According to ML-DD-RSH-CAM, interstitial H in InGaAs2 (space group P-4m2) (remark: further charges may be stable) has a transition level above valence band (+1/0) of 0.77 eV.
According to ML-DFT (r2SCAN), the (111) facet of tetragonal CaRh$_2$PdB (space group P4/mmm) has a surface energy of 1.77 J/m2.